Estimated by a model fitted to DFT

Q: What does ML-predicted HSE06 give for the Si-on-Hf substitution immediately neighbouring the O-on-Hf substitution in baddeleyite-type HfO2 (remark: shallow levels aren't counted)?
A: The transition level above valence band (-5/-6) is 5.58 eV.

Q: What does estimated HSE06 give for Y on Si's site next to Zr on Si's site in α-quartz SiO2 (remark: shallow levels aren't counted)?
A: The transition level above valence band (0/-1) is 2.43 eV.

Task: estimate the surrogate HSE06 result for a fluorine atom occupying an arsenic site paired with an extra, interstitial hydrogen atom in CuAu-I ordered InGaAs2 (P-4m2) (an ordered alloy) (remark: shallow levels aren't counted).
Answer: E(+3/+1) − E_VBM 0.01 eV

Q: What does surrogate HSE06 give for the first-neighbour pair formed by Si at an interstitial site and Re on the Si sublattice in beta-Si3N4 (P63/m) (remark: shallow levels aren't counted)?
A: The +2/+1 ionization level above the VBM is 1.84 eV.

Task: estimate the estimated HSE06 result for the Sr_Hf-Ti_Hf pair in HfZrO4 (Pc) (an ordered alloy) (remark: shallow levels aren't counted).
Answer: ε(-3/-4) referenced to the valence band edge 5.45 eV

Task: estimate the surrogate HSE06 result for a nearest-neighbor pair of zirconium at a tungsten site and phosphorus at a tungsten site in 2H-WS2 (P63/mmc) (remark: shallow levels aren't counted).
Answer: transition level above valence band (-2/-3) 1.22 eV

Task: estimate the surrogate HSE06 result for a complex of Zn in place of one W atom and an O_i interstitial in 2H-WSe2 (P63/mmc) (remark: shallow levels aren't counted).
Answer: E(-1/-2) − E_VBM 0.8 eV

Q: What does ML-predicted HSE06 give for Ta at an Al site next to a Te_O substitution in sapphire (Al2O3) (remark: shallow levels aren't counted)?
A: The +1/0 ionization level above the VBM is 5.69 eV.

Task: estimate the estimated HSE06 result for a B atom occupying a C site paired with a Fe atom occupying a C site in diamond (remark: shallow levels aren't counted).
Answer: transition level for -1/-2 relative to the VBM 5.06 eV

Task: estimate the ML-estimated HSE06 result for the nearest-neighbour pair of a single I atom replacing O and an interstitial Ga atom in monoclinic Ga2O3 (remark: shallow levels aren't counted).
Answer: energy of the +5/+4 transition above the valence band top 0 eV

Task: estimate the ML-predicted HSE06 result for the C_i defect immediately neighbouring the Sc-on-Ge substitution in rutile GeO2 (P42/mnm) (remark: shallow levels aren't counted).
Answer: transition level above valence band (+3/+1) 1.96 eV

Q: What does ML-HSE06 give for F on N's site next to interstitial K in wurtzite GaN (remark: shallow levels aren't counted)?
A: The transition level for +3/+1 relative to the VBM is 1.99 eV.

Task: estimate the ML-predicted HSE06 result for the Sn_C-Si_i pair in 3C-SiC (remark: shallow levels aren't counted).
Answer: +2/+1 ionization level above the VBM 2.04 eV

Task: estimate the surrogate HSE06 result for Sn on Zr's site next to interstitial H in monoclinic ZrO2 (P21/c) (remark: shallow levels aren't counted).
Answer: position of the -1/-3 level above the VBM 4.51 eV

Task: estimate the ML-HSE06 result for a Hf atom occupying an Al site paired with W at an Al site in wurtzite AlN (P63mc) (remark: shallow levels aren't counted).
Answer: location of ε(+2/+1) above the valence band edge 3.24 eV

Task: estimate the surrogate HSE06 result for Y on the B sublattice next to an interstitial C atom in zinc-blende BN (remark: shallow levels aren't counted).
Answer: ε(+1/0) above the valence band maximum 2.41 eV

Q: What does estimated HSE06 give for a complex of the La_In substitutional defect and the La_In substitutional defect at nearest-neighbour separation in crystalline InGaZnO4, with Ga and Zn ordered in rows (remark: shallow levels aren't counted)?
A: The E(+1/0) − E_VBM is 0.24 eV.

Task: estimate the ML-HSE06 result for a complex of Pd at a Si site and interstitial Li in silicon (remark: shallow levels aren't counted).
Answer: position of the 0/-1 level above the VBM 0.92 eV